Q: What does ML-r²SCAN give for the Yb/ZnO(10-10) interface?
A: The interfacial energy is -6.72 J m-2.

Task: estimate the ML-r²SCAN result for the Zr$_2$Ga/Ga$_2$AsSb(001) interface.
Answer: interfacial energy -0.08 J m-2

Q: What does ML-r²SCAN give for the Pd$_2$Si/c-BN(001) interface?
A: The interfacial energy is 4.70 J m-2.

Q: What does ML-r²SCAN give for the TiNi$_2$Ga/InAlAs$_2$(001) interface?
A: The interfacial energy is 0.70 J m-2.

Q: What does ML-r²SCAN give for the V$_3$Ge/Cd$_2$SeTe(001) interface?
A: The interfacial energy is 0.88 J m-2.

Task: estimate the ML-r²SCAN result for the HfGe$_2$/CdSe(10-10) interface.
Answer: interfacial energy -0.26 J m-2

Q: What does ML-r²SCAN give for the ScAg$_4$/AlSb(001) interface?
A: The interfacial energy is 0.40 J m-2.

Q: What does ML-r²SCAN give for the PtIn$_2$/Si(111) interface?
A: The interfacial energy is 0.64 J m-2.